Estimates, from a fitted model

# ML-estimated band gap [electron-volts]; ML-estimated formation energy [eV/atom]
Cs2RbGdI6 [P21/c]: 3.4, -1.72
Ba0.8Sr1.2ZnWO6: 3.6, -2.72
Cd0.94Zn0.06Te: 1.5, -0.51
cubic Ga6.3In0.7AlP8 [F-43m]: 2.3, -0.53
Li0.68Zn0.5Ge1.5Ga0.32N3: 3.4, -0.50
Ca0.25Sr0.75F2: 10.7, -4.22
AgScBaTe3: 1.1, -1.31
ZnBaGeSb4S10: 2.0, -0.66
KGa1.6Y0.4AgSe4: 1.9, -0.97
HgGdCsTe3: 1.8, -1.12
YSbO4: 4.3, -2.70
Pb3V2(WO4)4: 1.8, -2.04
PtSeS: 0.9, -0.38
K0.98H0.02NdO2: 5.0, -2.93
Eu3Bi4Se0.08S8.92: 1.1, -1.19
Ir3RuS8: 0.78, -0.52